Estimates, from a fitted model

Columns: ML-estimated volume per atom [Å³]; ML-estimated formation enthalpy [eV atom⁻¹]; ML-estimated highest phonon frequency [cm⁻¹]; ML-estimated thermal conductivity [W/(m K)]; ML-estimated Debye temperature [K]
K₂Na₂Tb₄Ta₂O₁₃ | 14.64 -3.20 790 1.59 382
Rb₆Lu₂Ni₃W₆O₂₇ | 14.17 -2.37 920 1.74 317
DyMn10Mo2 | 14.14 -0.06 320 4.89 390
Ba₅ZrEr₂Fe₂O₁₃ | 15.18 -3.12 720 2.01 399
LaAl₄B₄SbO₁₅ | 9.94 -2.99 1300 3.93 595
W₅.₉₈Co₇.₀₂ | 12.91 -0.03 320 14.0 357
LiPrSi₂O₆ | 11.95 -3.30 1100 2.23 514
Sn₃Au | 24.5 -0.11 140 28.5 162